ML estimates for materials that may not exist (not calculations)

Ba2SnSbTe5 (Cmc21), neutral Te vacancy, Te-rich by ML-r2SCAN => defect formation enthalpy ΔHf 0.9 eV
TlNd₃O₆ (#2), neutral vacancy on the O sublattice, oxygen chemical potential at its upper limit by ML-r2SCAN => defect formation enthalpy ΔHf 2.5 eV
Ru2Ge4S7 (R-3m), neutral Ge vacancy, Ge-rich by ML-r²SCAN+rVV10 => defect formation enthalpy ΔHf 1.0 eV
Ag₄Y₃BaF₁₅ (#221), neutral vacancy on the Ba sublattice, barium chemical potential at its upper limit by ML-r2SCAN => defect formation enthalpy ΔHf 10.0 eV